# Neural-network predictions for materials that may not exist (not first-principles results)

We ran ML-HSE06 with spin–orbit coupling on GaAs1−xSbx (x = 0.75)/In0.25Al0.5625Ga0.1875As, coherently strained to (001)-oriented InP (remark: this method failed a lab check) and found that its electron barrier from the first layer into the second is -0.02 eV.